# Approximate values from a learned model for materials that may not exist (not simulated directly)

[ML-DFT-r2SCAN] Cu2AgZn2Al2 in C2/m: T_vis of a 10 nm film = 17.4 %
[ML-DFT-r2SCAN] CuHfRu in Ibam: cohesive energy per atom with spin-orbit coupling (SOC) = 5.66 eV/atom
[ML-DFT-r2SCAN] CrZr6S12 in C2/m: product of resistivity and electron mean free path along the least favourable axis = 134 ×10⁻¹⁶ Ω m²
[ML-DFT-r2SCAN] BaCl6Li in P-1: phonon cut-off frequency ν_max = 415 cm-1
[ML-r2SCAN, against HSE06's band edges] LiO4PtRh in P4122, C incorporated on the O sublattice: depth of the deepest CTL from the closest band edge = 1.40 eV
[ML-r2SCAN with HSE06's shift] melt-quenched amorphous 34.6Nb2O5-46.2ZrO2-19.2La2O3 (mol%) (remark: a learned potential made the glass; this method failed a lab check): n (λ = 633 nm) = 2.154
[ML-r2SCAN+rVV10] C3H6NaO7P in P-1: B/G = 2.08
[ML-DFT-r2SCAN] Hf4TiV3Co4 in Pmmn: reflectivity for light of wavelength 633 nm = 58.3 %
[ML-DFT-r2SCAN] HfO7Ta2 in Cm: estimated min. direct gap = 3.61 eV
[ML-r2SCAN shifted to the HSE06 gap] CeN6Na3U2 in C2/m: threshold energy for direct absorption of 1 per micrometer = 2.46 eV
[ML-DFT-r2SCAN] Ca6Bi2Ga12S27 in R3: hydrostatic pressure coefficient of the energy gap = 12 meV/GPa
[ML-r2SCAN+rVV10] HIRb2 in R-3m: estimated min. direct gap = 3.96 eV
[ML-DFT-HSE06] As4Fe2GaYb3 in I-43d: estimated SOC-corrected band gap = 0.31 eV
[ML-r2SCAN+rVV10 shifted to the HSE06 gap] TlNa2NbS4 in I-42m: photovoltaic efficiency limit of a 0.5 μm film from direct optical transitions = 4.7 %
[ML-r2SCAN+U and HSE06] Fe4Li3O24SbSr11 in P2: largest shear piezoelectric strain coefficient = 5.2 pC/N
[ML-r2SCAN+rVV10] melt-quenched amorphous Si0.63Al0.28B0.09O0.359N0.971 (remark: a learned potential made the glass): mean number of nearest neighbours around a cation = 3.97
[ML-vdW-DF-cx] Br2CsK7 in P4mm: magnetic moment per atom = 0.000 Bohr magnetons per atom
[ML-DFT-r2SCAN] Y3Mg9Ag2 in Immm: reflectivity for light of wavelength 550 nm = 58.2 %
[ML-DFT-r2SCAN] Ag2Al10Ba2CoRh in Imm2: dip reflectivity R_dip = 51.2 %
[ML-DFT-r2SCAN] IrLa4RhSn2 in P6/mmm: C_abs/V of a small sphere in water (400–700 nm) = 14.4 μm²/μm³
[ML-r2SCAN+rVV10] CdHgTe2 in P3m1, at 300 K: κ-weighted median phonon relaxation time = 9.7 ps
[ML-DFT-r2SCAN] GaGe2InSr in I-4m2: ε′(633 nm) = 11.2
[ML-r2SCAN+rVV10] NaScO2(10-14)/TlBiS2(0001) junction: interfacial dipole shift = -0.33 eV
[ML-DFT-r2SCAN] B2H8KRb in R-3m: effective mass of conduction electrons within the a–b plane = 0.71 m0